Learned estimates of DFT results for known or invented materials.

Calculations on the (100) La11Te8S8 surface in P-42m with ML-RPBE yield an adsorption energy of OOH by RPBE of 2.1 eV.

Calculations on the (10-14) ScNbC2 surface in R-3m with ML-RPBE yield an adsorption energy of N by RPBE of -0.3 eV.

Calculations on the (10-1) surface of Sc6Zr3In in P21/m with ML-RPBE yield an adsorption energy of H by RPBE of -1.0 eV.

Calculations on the (001) NaBaSi surface in P-4b2 with an ML model of the study of adsorption in HSE06+D4 (starting from r2SCAN's structures) yield an adsorption energy of H by HSE06+D4 of -0.5 eV.

Calculations on the (210) YWN3 surface in Pnma with ML-RPBE yield an adsorption energy of H by RPBE of -0.2 eV.

With ML-r²SCAN, we obtain for the (0001) Rb3Sr2Sn8Pb12Au20 surface in P-6m2 an adsorption energy of NH3 by r2SCAN of -0.7 eV.

Calculations on the (001) ScMoBC surface in P4/nmm with an ML model of the study of adsorption in HSE06 (starting from r2SCAN's structures) yield an adsorption energy of CO by HSE06 of -1.5 eV.

With an ML model of the study of adsorption in HSE06 (starting from r2SCAN's structures), we obtain for the (001) Co2Ni2Pt surface in I4/mmm an adsorption energy of H by HSE06 of -0.5 eV.

With ML-r²SCAN, we obtain for the (211) Ho4IrIn surface in I4/mcm an adsorption energy of H2O by r2SCAN of -1.1 eV.

With an ML model of the study of adsorption in HSE06 (starting from r2SCAN's structures), we obtain for the (101) Co2NiGe3 surface in C2/m an adsorption energy of S by HSE06 of -1.2 eV.

With ML-RPBE, we obtain for the (112) Ba2SnTe3 surface in C2/c an adsorption energy of CO by RPBE of -0.2 eV.

Calculations on the (100) Ni3Ga3Al surface in Ia-3d with ML-r²SCAN yield an adsorption energy of F by r2SCAN of -1.4 eV.

With an ML model of the study of adsorption in HSE06 (starting from r2SCAN's structures), we obtain for the (10-2) La2ScO5 surface in P21/c an adsorption energy of OH by HSE06 of 1.1 eV.

Calculations on the (0001) BaSb2O6 surface in P-31m with ML-RPBE yield an adsorption energy of H by RPBE of 0.8 eV.

With an ML model of the study of adsorption in HSE06+D4 (starting from r2SCAN's structures), we obtain for the (10-11) Bi2Te2O surface in R-3m an adsorption energy of CO by HSE06+D4 of -0.3 eV.

With an ML model of the study of adsorption in HSE06 (starting from r2SCAN's structures), we obtain for the (01-18) Ba6Sr3Pd surface in R-3m an adsorption energy of H by HSE06 of -0.7 eV.

Calculations on the (10-12) surface of LiMn2Pd2S5 in P3m1 with ML-r²SCAN yield an adsorption energy of H by r2SCAN of -0.2 eV.

With ML-RPBE, we obtain for the (20-1) Zr2O5 surface in C2/c an adsorption energy of O by RPBE of 2.8 eV.

With ML-r²SCAN, we obtain for the (100) LiSr2InGe2 surface in Pnma an adsorption energy of H by r2SCAN of -0.3 eV.

With ML-RPBE, we obtain for the (11-21) surface of V2CAl in P63/mmc an adsorption energy of O by RPBE of -2.2 eV.

Calculations on the (01-18) ordered Ba0.75Sr0.25O surface in R3m with an ML model of the study of adsorption in HSE06+D4 (starting from r2SCAN's structures) yield an adsorption energy of H by HSE06+D4 of 0.0 eV.

With ML-BEEF-vdW, on RPBE's structures, we obtain for the (10-12) MgZr2N3 surface in P-3m1 an adsorption energy of H by BEEF-vdW of -0.1 eV.

Calculations on the (110) Cs3BiSe3 surface in P213 with an ML model of the study of adsorption in HSE06+D4 (starting from r2SCAN's structures) yield an adsorption energy of CO by HSE06+D4 of -0.3 eV.

Calculations on the (001) Ca2ZnN2 surface in I4/mmm with an ML model of the study of adsorption in HSE06+D4 (starting from r2SCAN's structures) yield an adsorption energy of O by HSE06+D4 of 0.9 eV.

With ML-r²SCAN, we obtain for the (010) Pd4H3 surface in Cm an adsorption energy of S by r2SCAN of -1.4 eV.

Calculations on the (001) C16H17NO surface in P21 with an ML model of the study of adsorption in HSE06 (starting from r2SCAN's structures) yield an adsorption energy of NH3 by HSE06 of -0.6 eV.

With an ML model of the study of adsorption in HSE06 (starting from r2SCAN's structures), we obtain for the (101) SrGa2Te2S2 surface in Cccm an adsorption energy of OH by HSE06 of 0.6 eV.

With an ML model of the study of adsorption in HSE06 (starting from r2SCAN's structures), we obtain for the (105) surface of Ga3Au2 in I4/mmm an adsorption energy of S by HSE06 of -0.6 eV.

Calculations on the (111) SrYNi2Si4 surface in Amm2 with an ML model of the study of adsorption in HSE06+D4 (starting from r2SCAN's structures) yield an adsorption energy of N by HSE06+D4 of -1.1 eV.

With ML-r²SCAN, we obtain for the (100) surface of Sr3Al4Ga2O12 in C2 an adsorption energy of O by r2SCAN of 1.9 eV.

Calculations on the (100) Ba13Sr2 surface in P-1 with ML-RPBE yield an adsorption energy of O by RPBE of -2.4 eV.

With ML-r²SCAN, we obtain for the (31-2) Ge5Hf2N6 surface in C2/m an adsorption energy of O by r2SCAN of -0.2 eV.